# Neural-network predictions

compound  symmetry  system  theory  remark  result
orthorhombic Ir₁₃Ni₃  Amm2, orthorhombic  -  ML-r2SCAN  -  current spin polarization -6 %
tetragonal Ag₃Cu₂Fe₆Nb₄Y₃  P4/nmm, tetragonal  -  ML-r2SCAN  -  R at λ = 550 nm 54.6 %
orthorhombic Al₆AuPt₅  Cmmm, orthorhombic  -  ML-r2SCAN  -  solar absorptance α_s (opaque) 29.3 %
monoclinic AgCl₅Pb₂  C2/c, monoclinic  -  ML-r2SCAN+rVV10  -  conduction-band density-of-states effective mass 1.79 m_e
orthorhombic MgSe₅Ti₂  Cmcm, orthorhombic  N on the Se site (NSe), at the chemical potential limit most favorable to the defect  ML-r2SCAN with HSE06 band edges  further charges may be stable  defect formation energy at the valence band maximum (q = +2) 2.01 eV
trigonal BaLaPt  P3̄m1, trigonal  -  ML-r2SCAN  -  transverse sound velocity 1.053 km s⁻¹
Hf3Zr5PdRh3  P-31m  -  ML-r2SCAN  -  L* (CIELAB colour) 79.0
tetragonal yttrium niobate (YNbO₄)  I4₁md, tetragonal  -  ML-PBEsol+U  -  maximum longitudinal piezoelectric voltage coefficient 4 mV m/N
triclinic Co₆MoNbNiZn₈  P1, triclinic  -  ML-r2SCAN  -  interband ε_2 at 0.75 eV 47.8
monoclinic MnO₆Sr₂Ta  C2/c, monoclinic  -  ML-r2SCAN+U  -  largest local spin moment inside an integration sphere 3.31 Bohr magnetons
monoclinic C₃Ce₄Cr₂Sn₃  P2/m, monoclinic  -  ML-r2SCAN  -  R at λ = 450 nm 46.3 %
monoclinic InK₃O₁₂P₂SiZr  Cc, monoclinic  -  ML-r2SCAN  -  tensile modulus 102 GPa